{"compound": "C9H9Cl3", "space_group": "P-1", "method": "ML-r2SCAN+rVV10", "predicted smallest valence-to-conduction band separation at the same k-point [eV]": 4.07}